Estimated by a model fitted to DFT

Task: estimate the ML-r2SCAN result for the nitrogen–vacancy pair moving on the carbon sublattice in 4H-SiC (space group P63mc, No. 186) (singly positive).
Answer: migration barrier 4.06 eV

Q: What does ML-HSE06 give for Fe on Al's site next to Se on O's site in alpha-Al2O3 (space group R-3c) (remark: shallow levels aren't counted)?
A: The (-/2-) charge transition level above the VBM is 7.32 eV.

Task: estimate the ML-HSE06 result for Zr migration by the vacancy mechanism in ZnO (space group P63mc) (wurtzite, on Zn's site, paired with a vacancy of Zn, charge -2).
Answer: migration barrier 1.43 eV

Q: What does estimated HSE06 give for the Co_{i}-Re_{Hf} associate in ordered Hf0.5Zr0.5O2 (space group Pc, No. 7) (alloy with ordered site occupancy) (remark: shallow levels aren't counted)?
A: The (4-/5-) charge transition level above the VBM is 5.56 eV.

Q: What does ML-HSE06 give for the Cl_{i}-O_{N} associate in AlN?
A: The complex binding energy (O_{N}^{•} + Cl_{i}^{×} ⇌ (O_{N}–Cl_{i})^{•}, > 0 is attractive) is 0.6 eV.

Task: estimate the surrogate HSE06 result for the H interstitial next to B at the Zn position in ZnTe (zinc telluride).
Answer: complex binding energy (Fermi level at the valence band maximum, > 0 is attractive) 0.08 eV

Task: estimate the surrogate HSE06 result for C on O's site next to interstitial Fe in HfO2 (space group Pca21).
Answer: complex binding energy (C_{O}^{•} + Fe_{i}^{•} ⇌ (C_{O}–Fe_{i})^{••}, > 0 is attractive) 1.38 eV

Q: What does surrogate HSE06 give for the Mo_{Ga}-K_{Ga} associate in GaN?
A: The complex binding energy (Fermi level in the middle of the gap, > 0 is attractive) is 1.94 eV.